* single-layer h-BN/zirconium silicon sulfide: ML-r²SCAN+rVV10 unrelaxed work of separation 0.3 J/m²
* single-layer lead iodide/platinum(111): ML-r²SCAN+rVV10 unrelaxed work of separation 0.6 J/m²
* single-layer hafnium diselenide/cadmium(0001): ML-r²SCAN+rVV10 unrelaxed work of separation 0.5 J/m²
* single-layer molybdenum ditelluride/palladium(100): ML-r²SCAN+rVV10 unrelaxed work of separation 1.7 J/m²
* monolayer SnSe on Pd(111): ML-r²SCAN+rVV10 unrelaxed work of separation 2.0 J/m²
* single-layer MoSSe (S side down)/iridium ditelluride: ML-r²SCAN+rVV10 unrelaxed work of separation 0.3 J/m²
* single-layer WSSe (S side down)/silver(100): ML-r²SCAN+rVV10 unrelaxed work of separation 0.7 J/m²
* single-layer tin monoxide/platinum ditelluride: ML-r²SCAN+rVV10 unrelaxed work of separation 0.2 J/m²
* single-layer bismuth oxyiodide/indium(101): ML-r²SCAN+rVV10 unrelaxed work of separation 0.3 J/m²
* single-layer lead iodide/1T-TaSe<sub>2</sub>: ML-r²SCAN+rVV10 unrelaxed work of separation 0.2 J/m²
* monolayer phosphorene on Pd(111): ML-r²SCAN+rVV10 unrelaxed work of separation 2.8 J/m²
* single-layer gallium(II) sulfide/1T-TaSe<sub>2</sub>: ML-r²SCAN+rVV10 unrelaxed work of separation 0.3 J/m²
* single-layer gallium(II) sulfide/hafnium(10-10): ML-r²SCAN+rVV10 unrelaxed work of separation 6.1 J/m²
* monolayer InSe on Ir(110): ML-r²SCAN+rVV10 unrelaxed work of separation 2.1 J/m²
* single-layer gallium selenide/molybdenum disilicide (110): ML-r²SCAN+rVV10 unrelaxed work of separation 0.6 J/m²
* monolayer MoSi2N4 on Rh(100): ML-r²SCAN+rVV10 unrelaxed work of separation 0.6 J/m²